Approximate values from a learned model for real and hypothetical materials

Compound & Symmetry & System & Theory & Remark & Result \\
\hline
monoclinic MgFe$_{2}$TeO$_{6}$(100) surface & C2/c & from the bulk band edges & ML-HSE06 hybrid DFT & - & IP 6.21 eV \\
tetragonal MnThSnO$_{6}$ & P4$_{2}$nm & 300 K & ML-r2SCAN+U & - & κ$_{lat}$ without phonon-isotope scattering 8.7 W/mK \\
orthorhombic BaSi$_{2}$O$_{2}$N$_{2}$ & Pbcn & sulfur-for-nitrogen substitution, under the most favorable growth conditions for the defect & ML-r2SCAN with HSE06 band edges & further charges may be stable & formation energy ΔE$_{f}$ with the Fermi level at the center of the bandgap 3.36 eV \\
tetragonal TiV$_{4}$Ni$_{9}$BiO$_{21}$ & P$\bar{4}$ & - & ML-r2SCAN+U & - & heat of formation -1.79 eV/atom \\